Surrogate-model predictions

compound  functional  remark  result
Bi₂O₂Se(103)/Bi₂Al₄O₉(100) interface  ML-estimated r2SCAN+rVV10  -  separation work 0.37 J/m^2
YIr₂(100)/Ge₂ON₂(110) interface  ML-estimated r2SCAN+rVV10  this method failed a lab check: work of separation  separation work 3.75 J/m^2
Ni(111)/TaSi₂(0001) interface  ML-estimated r2SCAN+rVV10  -  separation work 4.65 J/m^2
Fm-3m Co2MnSi(110) on F-43m CuBr(110)  ML-estimated r2SCAN+rVV10  this method failed a lab check: work of separation  separation work 1.3 J/m^2
Be(0001) in contact with B-type pentoxide-structured Nb₂O₅(110)  ML-estimated r2SCAN+rVV10  this method failed a lab check: a work of adhesion's change between two substrates  ideal work of separation (W_sep) 1.1 J/m^2
hexagonal C(0001)/KMgF₃(100) interface  ML-estimated r2SCAN+rVV10  this method failed a lab check: work of separation  separation work 0.29 J/m^2
YGe(111)/Sb₂S₃(100) interface  ML-estimated r2SCAN+rVV10  this method failed a lab check: work of separation  separation work 0.97 J/m^2
Im-3m K(100) on I4/mmm Ca2ZnN2(001)  ML-estimated r2SCAN+rVV10  this method failed a lab check: work of separation  separation work 0.39 J/m^2
ZrSiO₄(110)/KH(110) interface  ML-estimated r2SCAN+rVV10  -  separation work 0.39 J/m^2
HfGe₂(010)/PtSe₂(0001) interface  ML-estimated r2SCAN+rVV10  -  separation work 1.27 J/m^2
Ti(0001) in contact with SiO₂(110) (rutile type)  ML-estimated r2SCAN+rVV10  this method failed a lab check: a work of adhesion's change between two substrates  ideal work of separation (W_sep) 2.5 J/m^2
BeO(101̄0)/MgCN₂(011̄2) interface  ML-estimated r2SCAN+rVV10  -  separation work 0.52 J/m^2